Throughout this document, values are a machine-learned model's estimates of what the named functional would produce, not calculations or measurements. Some random noise has been added.

ML-estimated DFT (r2SCAN) predicts the bulk-to-interface segregation energy for the Al interstitial in the interfacial region of YRh (relaxed from COD 2310893)/Si (111) (remark: an idealized interface) to be -2.5 eV.
In this work, the interfacial work of separation for the Ni (111)/matlockite-structured LaOBr (001) boundary decorated with Cl at an areal density of 5.8 nm^-2 (remark: this method failed a lab check: a work of adhesion's change between two substrates) at the ML-estimated r²SCAN+rVV10 level is 0.5 J/m².
This section concerns Ag (111) in contact with B-terminated aluminium diboride-structured TiB<sub>2</sub> (0001) across an interface containing an amount of H equivalent to 1.14 ML (remark: not checked against measurements), whose relaxed work of separation (cost per unit area of detaching the film, with the impurity on the more favourable face) in ML-estimated DFT (r2SCAN) is 0.28 J/m².
[ML-estimated hybrid DFT (HSE06)] The Eb for neutral defects (positive means attraction) for N on Sb's site next to interstitial Ag in zinc-blende GaSb (F-43m) is 0.7 eV.
Evaluating the relaxed film-substrate work of separation for the interface between Sn (100) and B-terminated aluminium diboride-structured ZrB<sub>2</sub> (0001) containing O at 3/4 monolayer coverage (remark: not checked against measurements) with ML-estimated DFT (r2SCAN) gives 0.3 J/m².
Entry for the Zr–N complex (Zr_Ca–N_i) in fluorite CaF2: ML-estimated hybrid DFT (HSE06) pair binding energy for neutral defects (> 0 is attractive) = about 6.0 eV.
Going by ML-estimated DFT (r2SCAN), the relaxed work of separation (cost per unit area of detaching the film, with the impurity on the more favourable face) for Ag (111) on TaN (001) (rock salt type) with C at 13.2 atoms per nm² where the two meet (remark: not checked against measurements) should be 1.2 J/m².
Note on a F interstitial defect neighboring a Te-for-O substitution in α-quartz germanium(IV) oxide (P3₁21): binding energy (positive if they attract) (between neutral defects) with ML-estimated hybrid DFT (HSE06) is 1.0 eV.
Note that the ML-estimated DFT (r2SCAN) relaxed interfacial work of separation for a film of Ru (0001) on fluorite-structured CaF<sub>2</sub> (111) with 7.9 B atoms per square nanometre at the interface (remark: not checked against measurements) is 0.3 J/m².
The binding energy for neutral pair from neutral constituents (> 0 is attractive) that ML-estimated hybrid DFT (HSE06) assigns to Co on Ge's site next to interstitial Pt in alpha-quartz GeO2 (P3121) is 4.4 eV.
We report the ML-estimated hybrid DFT (HSE06) Eb (neutral defects, isolated defects minus complex) for Co on Si's site next to O on Si's site in diamond cubic Si (Fd-3m) as 1.87 eV.
ML-estimated DFT (r2SCAN) segregation energy (final minus initial energy as the dopant leaves the semiconductor interior for the best interface site) for Zn occupying one Si site at the Si (110) face beneath a layer of Ti (remark: an idealized interface): -1.7 eV.
For the pairing energy (positive means attraction) for neutral defects for a pair made of an interstitial sodium atom and an interstitial palladium atom in quartz-type germanium dioxide, the ML-estimated hybrid DFT (HSE06) value is 1.24 eV.
With ML-estimated hybrid DFT (HSE06), the binding energy (positive if they attract) (between neutral defects) for Ni_Si–Bi_Si in diamond cubic Si is 1.65 eV.
For reference, the ML-estimated hybrid DFT (HSE06) binding energy (positive if they attract) (between neutral defects) for silver at an interstitial site paired with a substitutional tantalum dopant (Ag<sub>i</sub>–Ta<sub>Ge</sub>) in α-germanium is 1.2 eV.
